Machine-learning estimates, not calculations

Compound & Functional & Remark & Separation work [J m-2] \\
\hline
Pm-3m ScPt(110) on Fm-3m LiI(100) & ML-predicted r²SCAN+rVV10 & this method failed a lab check: work of separation & 0.5 \\
CdCN$_2$(11-20) (R-3m) deposited on Ge(110) (Fd-3m) & ML-predicted r²SCAN+rVV10 & - & 1.1 \\
Tm(0001) (P6$_3$/mmc) deposited on Ti$_2$GaC(0001) (P6$_3$/mmc) & ML-predicted r²SCAN+rVV10 & - & 3.4 \\
Nb$_2$B$_3$(010) (Cmcm) deposited on Li$_2$ZrF$_6$(10-11) (P-31m) & ML-predicted r²SCAN+rVV10 & this method failed a lab check: work of separation & 0.5 \\